Machine-learning estimates, not calculations

Pm-3m NdCd(100) on R-3m Ca2PI(10-14)
functional: estimated r2SCAN+rVV10
remark: this method failed a lab check: work of separation
ideal work of separation (W_sep): 0.92 J/m^2

Ru(0001) (P6₃/mmc)/ZnSnP₂(110) (I-42d)
functional: estimated r2SCAN+rVV10
remark: this method failed a lab check: work of separation
ideal work of separation (W_sep): 2.82 J/m^2

RhSi(110) with a Sc(0001) overlayer
functional: estimated r2SCAN+rVV10
remark: this method has passed no lab check, and failed one on pairs that react
separation work: 3.72 J/m^2

P-3m1 ZrTe2(0001) on F-43m GaAs(111)B
functional: estimated r2SCAN+rVV10
remark: this method failed a lab check: work of separation
ideal work of separation (W_sep): 0.43 J/m^2

ZrOS(100) (P2₁3)/NbFeSb(100) (F-43m)
functional: estimated r2SCAN+rVV10
ideal work of separation (W_sep): 2.38 J/m^2

Fm-3m Ir(100) on P63/mmc ZrNi3(0001)
functional: estimated r2SCAN+rVV10
ideal work of separation (W_sep): 5.37 J/m^2

Cu(001) on Sr-ended SrHfO3(010) (orthorhombic perovskite structure)
functional: estimated r2SCAN+rVV10
remark: this method failed a lab check: a work of adhesion's change between two substrates
separation work: 1.08 J/m^2

Fm-3m CoSi2(110) on Pm-3m PrCd(111)
functional: estimated r2SCAN+rVV10
ideal work of separation (W_sep): 2.71 J/m^2

P63/mmc Re(0001) on R-3m RbTbSe2(10-14)
functional: estimated r2SCAN+rVV10
remark: this method failed a lab check: work of separation
ideal work of separation (W_sep): 1.25 J/m^2

FeNi(001) (P4/mmm)/Zr(10-10) (P6₃/mmc)
functional: estimated r2SCAN+rVV10
ideal work of separation (W_sep): 3.65 J/m^2

ThIr₅(0001) (P6/mmm)/CaCd₂Sb₂(10-11) (P-3m1)
functional: estimated r2SCAN+rVV10
remark: this method failed a lab check: work of separation
ideal work of separation (W_sep): 2.7 J/m^2

Sr₂TiO₄(001) (I4/mmm)/ThO₂(110) (Fm-3m)
functional: estimated r2SCAN+rVV10
ideal work of separation (W_sep): 1.59 J/m^2

Mo₃Al₂C(100) (P4₁32)/Cs₂P₃(001) (Fmmm)
functional: estimated r2SCAN+rVV10
remark: this method failed a lab check: work of separation
ideal work of separation (W_sep): 0.57 J/m^2

Ir(110) (Fm-3m)/PdHg(110) (P4/mmm)
functional: estimated r2SCAN+rVV10
ideal work of separation (W_sep): 3.27 J/m^2

NaH(100) (Fm-3m)/NdNbO₄(010) (C2/c)
functional: estimated r2SCAN+rVV10
ideal work of separation (W_sep): 0.57 J/m^2

R-3m B(10-11) on Pnnm OsP2(010)
functional: estimated r2SCAN+rVV10
ideal work of separation (W_sep): 3.74 J/m^2